Approximate values: calculated results with some random noise added.

Within the approximate r²SCAN approximation, the segregation energy (from the interior of Al0.25Ga0.75As) for Si replacing Al or Ga at the interface of Al0.25Ga0.75As grown on GaAs(001) (0.78 × 10¹⁴ atoms per square centimeter) takes the value about -0.06 eV.
According to approximate r²SCAN, the lowest energy found relative to the nearest pair (charge -3, 3.93 Å apart) for a defect pair of a germanium monovacancy and a fluorine dopant on an oxygen site (V_Ge–F_O) in rutile GeO2 (remark: F_O–v_Ge can rearrange into a lower defect) equals about 1.68 eV.
Approximate r2SCAN+rVV10 | cubic Ba3SnO(111) grown on InSe(0001) [P6_3/mmc] (remark: this method failed a lab check: work of separation) | work of separation | 0.99 J/m²
Our approximate HSE estimate of the binding energy (positive if they attract) (between neutral defects) for a defect pair of a substitutional bismuth impurity and a substitutional bismuth impurity (Bi_Si–Bi_Si) in diamond cubic Si is 0.17 eV.
Property: electron barrier from the first layer into the second; system: the interface of AlxGa1−xN (x = 0.5625) with AlxGa1−xN (x = 0.75) grown on Al0.75Ga0.25N(0001); approximate HSE06 + spin-orbit coupling value: about 0.03 eV.
Turning to Nb3Pt deposited on amorphous HfSiO4 (remark: a learned potential made the glass), the approximate r²SCAN unrelaxed work of separation amounts to 2.06 J/m².
For Hf2Ga on an O-terminated diamond(110) substrate (remark: this method failed its lab check), the electron barrier at the approximate r2SCAN with HSE06 band edges level of theory is about 3.1 eV.
System: diffusion of the Al_Si-V_Si complex in 4H-SiC (P6_3mc, q=-1, unpaired electrons: 2); functional: approximate HSE; top of the highest hop in which the guest moves: 4.53 eV.
Entry for Si on Hf's site next to a vacancy of Zr in HfZrO4 (Pc, an ordered alloy) (remark: Si_Hf–v_Zr(-4) may not be converged; Si_Hf–v_Zr can rearrange into a lower defect): approximate r²SCAN metastable transition level above valence band (-3/-4) = about 0.9 eV.
The short answer is that the approximate HSE energy relative to the main interface site (as an interstitial, in the interior of Si0.5Ge0.5) for an interstitial chlorine impurity at the film-substrate interface of Si0.5Ge0.5 on Si(001) (1.69 × 10¹⁴ atoms per square centimeter) (remark: the alloy is an ordered stand-in) is about -0.02 eV.
The approximate HSE transition level below conduction band (0/-3) for a defect pair of an indium monovacancy and a cadmium dopant on an indium site (V_In–Cd_In) in zinc-blende InP (F-43m) (remark: Cd_In–v_In(0) can rearrange into a lower defect; the host may rearrange around Cd_In–v_In(0); Cd_In–v_In can rearrange into a lower defect) is about -0.26 eV.
In approximate HSE, the migration barrier (along [0 0 1]) associated with Na migration by the interstitial mechanism in SnO2 (P42/mnm, rutile, charge +1) is about 0.56 eV.
System: Be in place of Al or Ga at the interface of Al0.5Ga0.5As on GaAs(001) (1.56×10¹⁴ per cm²); functional: approximate HSE; energy relative to the main interface site (in place of Ga, in the second atomic layer of GaAs): 0.05 eV.
Checked the approximate r²SCAN top of the highest hop in which the guest moves for diffusion of the Sb_Si-V_Si complex in 3C-SiC (F-43m, q=0, unpaired electrons: 1) and got about 3.93 eV.
